Properties predicted by machine learning for known or invented materials (not calculations):

crystal  symmetry  case  method  remark  result
RuAl(110) on SrO-ended SrTiO3(001) (cubic perovskite structure)  -  -  ML-r2SCAN+rVV10 with HSE06 band edges  -  electron barrier 0.70 eV
YHI2  P63/mmc, #194  -  ML-r2SCAN+rVV10  -  formation energy -1.38 eV per atom
MnTe3(001) [P21/m] covered by Zr5Te6(11-20)  -  -  ML-r2SCAN+rVV10 with HSE06 band edges  this method failed a lab check  electron barrier 0.26 eV
La7Al4Ga2Si8Ni8  C2/m  -  ML-PBEsol  -  resistivity at 300 K 54 μΩ cm
Cd12F8Te4O9  P-1, #2  -  ML-r2SCAN+rVV10  -  mean electron effective mass 0.65 electron masses
Te2S3  P1, #1  -  ML-HSE06  -  predicted band gap 1.15 eV
KTcO4  I41/a  O vacancy  ML-HSE06  further charges may be stable  transition level above valence band (+1/0) 2.98 eV
Tl3Au/a-Al2O3  -  -  ML-r2SCAN  a learned potential made the glass  unrelaxed work of separation 0.32 J/m²
Li3PuSe3  R-3, #148  -  ML-HSE06 with spin-orbit coupling  -  predicted band gap 2.26 eV
Ag2ZnSiO4  Pc, #7  neutral silver vacancy (V(Ag)), Ag-rich regime  ML-r2SCAN  -  formation energy 1.01 eV
Ca4CrON4  I-4, #82  lithium on the calcium site (Li(Ca))  an ML model of the study of a defect (r2SCAN+rVV10, against HSE06's band edges, with one trapped carrier's self-interaction removed)  further charges may be stable  defect's formation energy in mid-gap, under the growth that favours it 1.38 eV
P3221 SiO2(10-10) on Cmcm Ta3N5(001)  -  -  ML-r2SCAN+rVV10  this method failed a lab check  work of separation 2.96 J/m²